Surrogate-model predictions

Calculations on W substituting Si and migrating via a Si vacancy in the -1 charge state in SiC (F-43m) (3C) with surrogate r2SCAN yield a migration enthalpy of 4.07 eV. With ML-HSE06, we obtain for the nearest-neighbour configuration of W on the Hf sublattice and Br substituting for O in polar orthorhombic HfO2 a complex binding energy for total charge +3 of 0.05 eV.